Surrogate-model predictions

{"formula": "Pna21 CdP2(100) on Fm-3m Cs2SnCl6(100)", "xc": "estimated r2SCAN+rVV10", "W_sep [J/m^2]": 0.23}
{"formula": "cubic Fe(110)/tetragonal Sr₂Nb₅O₉(001) stack", "xc": "estimated r2SCAN+rVV10", "W_sep [J/m^2]": 2.09}
{"formula": "hexagonal Ti₂AlC(0001)/cubic ZrO₂(111) stack", "xc": "estimated r2SCAN+rVV10", "remark": "this method failed a lab check: work of separation", "W_sep [J/m^2]": 2.47}
{"formula": "Im-3m Ir3Ge7(110) on Pm-3m AuZn(110)", "xc": "estimated r2SCAN+rVV10", "W_sep [J/m^2]": 2.37}
{"formula": "tetragonal Cu₂ZnGeS₄(110)/tetragonal CuInS₂(110) stack", "xc": "estimated r2SCAN+rVV10", "W_sep [J/m^2]": 0.77}
{"formula": "cubic Co(110)/cubic Rh(100) stack", "xc": "estimated r2SCAN+rVV10", "W_sep [J/m^2]": 4.33}
{"formula": "hexagonal SrAgP(10-10)/tetragonal BaTe₃(101) stack", "xc": "estimated r2SCAN+rVV10", "W_sep [J/m^2]": 0.87}
{"formula": "cubic NdZn(111)/rhombohedral RbTbS₂(10-14) stack", "xc": "estimated r2SCAN+rVV10", "remark": "this method failed a lab check: work of separation", "W_sep [J/m^2]": 1.31}
{"formula": "orthorhombic BaMgF₄(010)/tetragonal Ba₂ZnN₂(110) stack", "xc": "estimated r2SCAN+rVV10", "W_sep [J/m^2]": 0.58}
{"formula": "orthorhombic Y₃Ge₅(001)/tetragonal AuI(001) stack", "xc": "estimated r2SCAN+rVV10", "remark": "this method failed a lab check: work of separation", "W_sep [J/m^2]": 0.32}
{"formula": "P-4m2 AlInAs2(100) [zincblende (110)] on F-43m CdSe(110)", "xc": "estimated r2SCAN+rVV10", "W_sep [J/m^2]": 1.36}
{"formula": "orthorhombic IrSi(010)/cubic Li₂S(110) stack", "xc": "estimated r2SCAN+rVV10", "remark": "this method failed a lab check: work of separation", "W_sep [J/m^2]": 1.04}
{"formula": "Pt3Sn(111) on SrSnO3(001) (orthorhombic perovskite structure)", "xc": "estimated r2SCAN+rVV10", "remark": "this method failed a lab check: a work of adhesion's change between two substrates", "W_sep [J/m^2]": 1.43}
{"formula": "orthorhombic PdGe(011)/orthorhombic Ni₂Si(100) stack", "xc": "estimated r2SCAN+rVV10", "W_sep [J/m^2]": 2.78}
{"formula": "hexagonal MoP(10-10)/orthorhombic YF₃(010) stack", "xc": "estimated r2SCAN+rVV10", "remark": "this method failed a lab check: work of separation", "W_sep [J/m^2]": 0.31}
{"formula": "Mg(0001) on WO2(100) (tugarinovite structure)", "xc": "estimated r2SCAN+rVV10", "remark": "this method has passed no lab check, and failed one on pairs that react", "W_sep [J/m^2]": 1.53}
{"formula": "hexagonal Nb₃Se₄(10-10)/cubic LaSn₃(100) stack", "xc": "estimated r2SCAN+rVV10", "W_sep [J/m^2]": 1.42}
{"formula": "cubic PtSn₂(111)/orthorhombic Ga(001) stack", "xc": "estimated r2SCAN+rVV10", "W_sep [J/m^2]": 1.25}
{"formula": "cubic YAg(110)/tetragonal HgCdTe₂(100) [zincblende (110)] stack", "xc": "estimated r2SCAN+rVV10", "remark": "this method failed a lab check: work of separation", "W_sep [J/m^2]": 1.78}
{"formula": "trigonal GaPO₄(0001)/orthorhombic PbBr₂(001) stack", "xc": "estimated r2SCAN+rVV10", "W_sep [J/m^2]": 1.13}
{"formula": "orthorhombic NiGe(011)/orthorhombic Rb₂Se₃(110) stack", "xc": "estimated r2SCAN+rVV10", "remark": "this method failed a lab check: work of separation", "W_sep [J/m^2]": 0.58}
{"formula": "cubic PbSe(100)/cubic InP(100) stack", "xc": "estimated r2SCAN+rVV10", "W_sep [J/m^2]": 0.82}
{"formula": "cubic HgPo(100)/cubic ScSe(100) stack", "xc": "estimated r2SCAN+rVV10", "W_sep [J/m^2]": 1.15}
{"formula": "Cmcm SrSn(001) on P63cm GdInO3(10-10)", "xc": "estimated r2SCAN+rVV10", "remark": "this method failed a lab check: work of separation", "W_sep [J/m^2]": 1.1}